Estimates from a network trained on simulations

ML-r²SCAN+rVV10 gives MgGa2Te3Se (P1, no. 1) a modulus of rigidity of 18.0 GPa.
ML-r²SCAN+rVV10 predicts that Sc4Sb2NTe (P2/m) has a modulus of rigidity of 48.5 GPa.
ML-r2SCAN predicts that YRu2As2 (I4/mmm) has a modulus of rigidity of 71 GPa.
ML-r²SCAN+rVV10 gives LiBa2Mg2S2F5 (I4/mmm, no. 139) a modulus of rigidity of 43.8 GPa.
ML-r2SCAN gives ReGeIr6 (P4/mmm, no. 123) a modulus of rigidity of 192 GPa.
ML-r²SCAN+rVV10 predicts that Y3GeSe6 (Cmc2_1, no. 36) has a modulus of rigidity of 22.5 GPa.
ML-PBEsol predicts that BaAg3Ga2 (P6/mmm) has a modulus of rigidity of 23.8 GPa.
ML-r2SCAN gives the strontium titanium tin oxide Sr2TiSnO6 (Fm-3m, no. 225) a modulus of rigidity of 107 GPa.